We used a machine-learned model to estimate what the named method would give for every value below; these are not calculations or measurements. Some random noise has been added.

What does surrogate hybrid DFT (HSE06) give for the association energy (neutral pair from neutral constituents, energy released on pairing) of a Sb–Pt defect pair (Sb_Ge–Ptᵢ) in zinc-blende Si₀.₅Ge₀.₅ (F4̄3m, an ordered alloy)? 0.34 eV.
Result for Ru in an interstitial position neighboring H in an interstitial position in zinc-blende Si₀.₅Ge₀.₅ (alloy with ordered site occupancy), surrogate hybrid DFT (HSE06) level, complex binding energy (neutral defects, > 0 is attractive): 1.23 eV.
For the E_bind (positive = bound) for neutral defects for a Re–As defect pair (Re_Si–As_Si) in diamond cubic silicon (No. 227), the surrogate hybrid DFT (HSE06) value is 1.2 eV.
At the surrogate hybrid DFT (HSE06) level, the binding energy E_b for neutral defects (energy cost of separating the pair) for the complex formed by interstitial vanadium and Mg at a substitutional site in diamond-cubic Ge (No. 227) is 1.76 eV.
Question: For a vacancy–lithium defect pair (v_Ge–Li_Si) in zincblende SiGe (alloy in an ordered configuration), what is the pairing energy (positive means attraction) for neutral defects in surrogate hybrid DFT (HSE06)? Answer: about 1.9 eV.
If you need the binding energy for neutral defects (positive = bound) for a Ca–Cr defect pair (Ca_Si–Crᵢ) in diamond cubic silicon, surrogate hybrid DFT (HSE06) gives 2.4 eV.
Note on Cd on Si's site next to Mn on Si's site in zinc-blende SiGe (F-43m, an ordered alloy): binding energy (positive if they attract) (between neutral defects) with surrogate hybrid DFT (HSE06) is about 0.65 eV.
Next is a complex of a Cd substitutional and a Mn interstitial defect in diamond cubic elemental silicon (Fd-3m, cubic), where surrogate hybrid DFT (HSE06) puts the binding energy Eb (positive = bound) for neutral defects at 2.2 eV.
Surrogate hybrid DFT (HSE06) | Ru on Ge's site next to interstitial Cl in diamond-cubic Ge (Fd-3m) | complex binding energy for neutral defects (positive if bound) | about 0.8 eV
Property: binding energy (positive if they attract) (between neutral defects); system: S on Ge's site next to interstitial N in zinc-blende SiGe (F-43m, an ordered alloy); surrogate hybrid DFT (HSE06) value: 2.26 eV.
Based on surrogate hybrid DFT (HSE06), the pair binding energy for neutral pair from neutral constituents (positive = bound) for a platinum interstitial paired with substitutional lithium in Ge (germanium) is estimated at about 3.37 eV.
Within the surrogate hybrid DFT (HSE06) approximation, the association energy for neutral pair from neutral constituents (positive if bound) for the Zr–Be complex (Zr<sub>i</sub>–Be<sub>Si</sub>) in Si-I takes the value 2.8 eV.
In the case of the sodium–vacancy pair in Si-I, the E_b (neutral pair from neutral constituents, energy released on pairing) from surrogate hybrid DFT (HSE06) is 2.7 eV.
Entry for the C3V complex in Si-I with the Mn_i defect attached (remark: all defects neutral): surrogate hybrid DFT (HSE06) interstitial-to-cluster binding energy = about 3.4 eV.
For the (Mn$_{Si}$–F$_{i}$) defect complex in zinc-blende Si$_{0.5}$Ge$_{0.5}$ (F$\bar{4}$3m, ordered alloy phase), the surrogate hybrid DFT (HSE06) pair binding energy (neutral defects, energy cost of separating the pair) is 1.5 eV.
System: Ag on Ge's site next to interstitial Cr in zinc-blende SiGe (F-43m, an ordered alloy); functional: surrogate hybrid DFT (HSE06); complex binding energy for neutral defects (isolated defects minus complex): about 1.92 eV.
The surrogate hybrid DFT (HSE06) value of the binding energy for neutral pair from neutral constituents (energy released on pairing) for N at an interstitial site neighboring a substitutional Cd atom in diamond-cubic germanium is about 1.5 eV.
If surrogate hybrid DFT (HSE06) is used for a N–Sr defect pair (N_{i}–Sr_{Ge}) in zinc blende Si0.5Ge0.5 (alloy in an ordered configuration), the resulting binding energy (positive if they attract) (between neutral defects) is 2.7 eV.
